Estimates, from a fitted model

Table. ML-estimated thermal conductivity κ [W/(m K)].
BiF7Si, 1.24
As2CoGe, 12.6
Pr1.2Sm0.8O3, 2.10
Tl0.089Cu1.691Se, 0.68
Ag2I3Rb, 0.164
BaBiFSe3Sr, 0.67
Hg12Sb4Te21Zn3, 0.496
Be2O7TiY2, 3.44
LiY0.9Lu0.1F4, 4.90
CuSnZr, 15.7
Si0.48Ge0.52, 101
CuCr1.04Sn0.96S4 (space group #227), 1.33
Ca0.84Sr0.16F2, 4.44
NaBr0.99F0.01, 2.41
LiY0.6Lu0.4F4, 4.26
C6H5GdO8, 2.22
CdO6Si2Sr, 3.18
Ni0.58Cu0.42Co2O4, 5.6
Ca5Sb6Sn2, 1.26
CdMnSeTe, 1.90
K3S5SbZn, 0.85
I2OPtTe, 1.30
Ca0.85Y0.15F2.26, 3.06
BaPbRb2S6Tm2, 0.84